Surrogate-model predictions for real and hypothetical materials (not calculations):

With ML-r2SCAN, we obtain for AmO8RbW2 (C2/c) a valence-band density-of-states effective mass of 13 m0.
Calculations on BaCa (Pm-3m) with ML-r2SCAN yield a dip reflectivity R_dip of 43 %.